Estimates, from a fitted model

# ML-estimated formation enthalpy [eV/atom]; ML-estimated Debye temperature θ_D [kelvins]; ML-estimated Young's modulus [GPa]; ML-estimated thermal conductivity [W/mK]
LaAl$_{0.08}$Ni$_{4.92}$: -0.27 364 162 33
TeHgF3: -1.54 155 32.3 0.8
DyLiCs$_{2}$Cl$_{6}$ (No. 225): -2.49 192 29.5 0.68
OsLu$_{3}$O$_{7}$: -3.02 392 212 2.5
KC4: 0.06 426 84 58
BaCLi$_{2}$: 0.07 242 35.6 3.3
Mg$_{2}$Zr: -0.08 351 89 22
LuFe5: -0.09 352 170 21
GaHO: -1.21 326 45.2 4.7
La$_{3}$BGaCl$_{3}$: -1.74 256 71 9
SrN$_{2}$O$_{4}$: -1.18 279 36.3 2.0
SnFe$_{2}$ZnRb$_{2}$O$_{7}$: -1.81 344 84 2.0
GaK$_{3}$N$_{2}$: -0.26 294 47.0 2.7
SrY4Ag9F23: -2.77 238 47.4 0.69
MnMgO$_{2}$: -2.58 672 209 9
CaGe$_{2}$Se$_{5}$O$_{16}$: -1.38 335 68 2.4